1. LiMg2TaN3F in Amm2: ML-r2SCAN meta-GGA low-frequency dielectric constant 47.5
2. iridium(001) bonded to lanthanum oxyorthosilicate (1̄01): ML-r²SCAN+rVV10 with HSE06 band edges Φ_Bn 3.43 eV
3. Pt₃Sn(111) bonded to nickel germanide (011): ML-r²SCAN+rVV10 (remark: this method failed a lab check) separation work 2.54 J/m²
4. tetragonal Nb₁₂La₃Ca₃O₂₂ in P4₂/m: ML-r²SCAN+U (remark: without LO-TO splitting) highest phonon wavenumber at q = 0 (without LO–TO splitting) 682 1/cm
5. amorphous Ga71Al29 oxynitride with 57% N: ML-r²SCAN+rVV10 (remark: a learned potential made the glass) ΔE_form -1.44 eV atom⁻¹
6. tetragonal AgBiCa₂F₈ in I4/mmm: ML-r2SCAN meta-GGA K_0 86 GPa
7. scandium trialuminide (111) bonded to tetragonal zirconia-type hafnium oxide (001): ML-r²SCAN+rVV10 with HSE06 band edges Φ_Bn 1.48 eV
8. rhombohedral antimony in R3̄m, single phosphorus impurity atom: ML-r²SCAN+rVV10 solution enthalpy referenced to the pure solute element 0.44 eV
9. La2ScSn2 in P63/mcm, neutral Sc vacancy, Sc-rich: ML-r2SCAN meta-GGA E_f 1.54 eV
10. a-Ni–H (60 at.% Ni and 40 at.% H, 1.718 g/cc): ML-r²SCAN+rVV10 (remark: a learned potential made the glass) elastic modulus 92 GPa
11. orthorhombic Ga₄AuCa in Cmcm, neutral Au monovacancy, Au-rich regime: ML-r2SCAN meta-GGA E_f 1.29 eV
12. Bi₀.₆₂Ti₀.₂₈As₀.₁ amorphous alloy: ML-r²SCAN with HSE06's shift (remark: a learned potential made the glass; this method failed a lab check) predicted Tauc gap 1.36 eV